Estimates, from a fitted model

Columns: ML-estimated bandgap [eV]; ML-estimated highest phonon frequency [cm⁻¹]; ML-estimated bulk modulus [GPa]
Ag$_2$PbSnS$_4$ (No. 121): 1.51 334 38.6
RbEr2BiS7: 1.65 394 40.6
BaPt(LaS$_3$)$_2$: 1.57 372 69
Nb$_2$SnO$_4$ (No. 14): 0.92 721 116
BaCa$_2$P$_5$VZn$_2$: 0.79 403 61
ZrTiSe$_{3.95}$S$_{0.05}$: 0.32 293 39.9
Na3Nb3(ScO6)2: 4.22 838 113
AgCd$_{0.9}$Zn$_{0.1}$AsS$_3$ (No. 15): 2.12 384 36.6
La$_2$N$_{7.36}$Br$_{0.64}$O$_{15}$: 3.44 1668 27.5
Gd$_3$Y$_{13}$S$_{24}$: 2.21 346 78
K$_2$Cd$_3$Ge$_2$S$_8$: 2.91 419 26.8
Sn0.98TePb0.02: 0.19 43.5 38.5
NaMgP: 1.88 331 42.5
RbSnAs$_{0.8}$N$_{0.2}$: 0.62 400 27.9
Ca$_{15}$Ga$_8$O$_{25}$: 4.75 683 108
Ho$_{0.52}$SSb$_{0.48}$I (No. 62): 1.98 328 24.0
Ga0.3In0.7N: 1.39 659 144
Ag2CdZn2.3Mg0.7Ga2O8: 2.58 688 120
Tb4Mo(SeO)4: 0.75 564 94
Gd1.88Yb0.12O3 (Ia-3): 5.42 594 136
CsH$_3$Te$_2$I$_6$: 1.82 1131 10.4
Cd0.5In2.25Li0.05Ag0.2O4: 3.07 672 159
Ce$_3$Sb$_4$Pt$_3$: 0.17 194 97
Al3Ga4AgSe9S2: 2.74 428 43.2
LiNdS$_2$O$_8$: 7.33 1224 65
Rb$_2$Bi$_8$S$_3$: 0.55 213 27.2
Sn6HoK3SeBr16: 2.64 204 15.8
Fe(NOS)$_2$: 2.39 1489 22.4
K$_3$H$_2$OsO$_6$: 1.27 1902 28.4
InGe3SbS6: 2.03 400 24.3
rhenium tetrafluoride: 2.44 722 29.3
Dy$_3$LuSe$_6$: 1.45 213 66